Estimated by a model fitted to DFT

HfO2 (Pca21), F_O-Lu_Hf pair by surrogate HSE06 (remark: shallow levels aren't counted) -> (0/-2) level measured from the valence band maximum 5.62 eV
4H-SiC, Si-site As with an adjacent Si vacancy in charge state 0 by ML-predicted r2SCAN -> migration barrier 4.69 eV
wurtzite GaN (P63mc), nearest-neighbour pair of the F_i defect and one Hf atom in place of a host Ga atom by ML-predicted HSE06 -> energy gain upon Hf_Ga(+1) + F_i(0) → Hf_Ga–F_i(+1) 0.58 eV
low quartz (silica), defect pair of O-site N and vanadium at an interstitial site by estimated HSE06 -> binding energy (positive if they attract) (between neutral defects) 3.9 eV
sapphire (Al2O3), Cl interstitial next to a Fe interstitial by estimated HSE06 -> reaction energy gain for Cl_i(0) + Fe_i(+1) → Cl_i–Fe_i(+1) 0.89 eV
monoclinic ZrO2, vanadium interstitial migration, charge state +4 by surrogate HSE06 -> migration barrier 2.26 eV